ML-HSE06+SOC predicts that the Al0.125Ga0.875As0.5Sb0.5/AlAsSb (50% Sb) heterojunction on a (001) GaSb substrate (remark: this method failed a lab check) has a hole barrier from the first layer into the second of 0.4 eV.
ML-DFT-r2SCAN gives CePb6ZrO16 (space group R-3m) (remark: without LO-TO splitting) a highest zone-center phonon frequency of 655 cm⁻¹.
ML-DFT-r2SCAN gives BaMgPt2Pd (space group I-4m2) a bulk modulus of 92 GPa.
ML-DFT-r2SCAN predicts that BeMoOs (space group #46) has a shear modulus of 154 GPa.
ML-DFT-r2SCAN predicts that Hf–Sr–Sc–O glass (19.6 at.% Hf, 11.9 at.% Sr, 6.9 at.% Sc and 61.5 at.% O) (remark: a learned potential made the glass) has a static dielectric constant of 16.
ML-DFT-r2SCAN predicts that a dilute Mg solute in Ta (space group Im-3m) has a heat of solution from its element of 1.2 eV.
ML-DFT-HSE06 predicts that NiWO3F2 (space group Pmmn) has an electronic permittivity of 3.5.
ML-r2SCAN+rVV10 with HSE06 band edges predicts that L12 NbRh3 (110) deposited on trigonal Sm2O2Se (01-11) (remark: this method failed a lab check; 4f levels left out) has an electron barrier of 1.2 eV.
ML-r2SCAN+rVV10 predicts that bilayer CuTe2Br (remark: this method failed a lab check) has a work of separation of 0.31 J/m².
ML-r2SCAN+rVV10 gives Ba3Hf2O7 (space group #139) a shear modulus of 77 GPa.
ML-DFT-HSE06 gives Cl5RbTl4 (space group #71) a predicted band gap of 3.6 eV.
ML-DFT-r2SCAN predicts that amorphous SiO2/HfO2 with an oxide layer of 75% Gd and 25% Ba (remark: a learned potential made the glass; this method failed a lab check; the HfO2 is largely crystalline) has a threshold shift of -0.75 V.